Rough figures, taken from calculations and perturbed at random.

For the 3D migration energy E$_m$ (upper bound) of interstitial vanadium diffusion in tetragonal stannous oxide (P4/nmm, tetragonal, 2+ charge state, unpaired electrons: 3), approximate r2SCAN meta-GGA yields 1.98 eV.
The interface segregation energy with respect to a bulk-like site in In$_{0.5}$Ga$_{0.5}$As obtained with approximate r2SCAN meta-GGA for Sn substituting for Al, Ga or In at the In$_{0.5}$Al$_{0.5}$As/In$_{0.5}$Ga$_{0.5}$As(001) interface (0.72×10¹⁴ per cm²) is 0.08 eV.
With exchange and correlation described by approximate LDA (Quantum ESPRESSO, on a learned potential's structure, grain ang: 16, mesh ang: 48), the segregation energy per defect for a Σ3(111) CSL boundary in Rh hosting hydrogen in interstitial void no. 1 is about 0.23 eV.
Property: 3D migration energy E$_m$ (upper bound); system: P migration by the interstitial mechanism in GaN (P63mc, wurtzite, charge +3); approximate r2SCAN meta-GGA value: about 1.6 eV.
The value we adopt for the approximate HSE06 hybrid DFT (0/+1) defect level above the top of the valence band of In on Hf's site next to Sn on Hf's site in monoclinic HfO2 (P21/c) (remark: the host may rearrange around In_Hf–Sn_Hf(+1)) is 0.0 eV.
[approximate HSE06 hybrid DFT] The solute energy within AlN referenced to that within GaN for F_i at the AlN/GaN(0001) heterointerface (2.85×10¹⁴ per cm²) is about -0.93 eV.
The approximate r²SCAN+rVV10 with HSE06 band edges number for the valence-band edge of HfSe$_3$ above that of Cu$_2$WS$_4$ of Cu2WS4 on HfSe3 (remark: this method failed a lab check: barrier for holes) is about 0.8 eV.
Evaluating the conduction-band edge of Rb$_2$ZnCl$_4$ above that of SiGe for an orthorhombic Rb$_2$ZnCl$_4$(001)/cubic SiGe(110) stack with approximate r²SCAN+rVV10 with HSE06 band edges gives about 0.72 eV.
Note on Fe$_\text{i}$ diffusion in bulk 2H-tungsten disulphide (P6$_3$/mmc, hexagonal, neutral charge state, unpaired electrons: 2): migration energy in the (0 0 1) plane with approximate HSE06 hybrid DFT is about 0.4 eV.
In the case of a tetragonal CdZnTe$_2$(100) [zincblende (110)]/hexagonal BeO(10$\bar{1}$0) stack, the conduction-band edge of CdZnTe$_2$ above that of BeO from approximate r²SCAN+rVV10 with HSE06 band edges is about -4.9 eV.
Approximate r2SCAN meta-GGA lowest calculated energy vs. the NN pair (charge -1, separation 4.52 Å) for N on O's site next to Ti on Zr's site in monoclinic ZrO2 (P21/c): -0.01 eV.
If approximate r²SCAN+rVV10 with HSE06 band edges is used for SnSb2Te4 on PbI2, the resulting conduction-band edge of SnSb$_2$Te$_4$ above that of PbI$_2$ is about 0.4 eV.
We consider CaI2 on MoSi2N4 (remark: this method failed a lab check: barrier for holes), for which the approximate r²SCAN+rVV10 with HSE06 band edges valence-band edge of MoSi$_2$N$_4$ above that of CaI$_2$ is about 1.31 eV.
With approximate r²SCAN+rVV10 with HSE06 band edges, the valence-band edge of Mg$_2$SiO$_4$ above that of Zn$_2$SnO$_4$ for an orthorhombic Mg$_2$SiO$_4$(101)/orthorhombic Zn$_2$SnO$_4$(101) [spinel (111)] stack is -0.5 eV.
